Q: What does ML-DFT (r2SCAN) give for the (111) surface of Hf6GeSb2 in Cmmm?
A: The work function is 3.91 eV.